Estimates, from a fitted model

# ML-estimated average volume per atom [Å³ per atom]
P<sub>5</sub>S<sub>3</sub>N<sub>6</sub>: 15.62
Rb<sub>2</sub>NaCeCl<sub>6</sub>: 31.6
Zr<sub>0.93</sub>Al<sub>0.07</sub>O<sub>2</sub>: 11.41
Si(SrSe2)2: 28.0
Cs<sub>2</sub>KFeF<sub>6</sub>: 18.56
KTaN<sub>2</sub>: 17.64
La<sub>2</sub>AlCo<sub>2</sub>: 21.4
ZnPrMo2O8: 14.51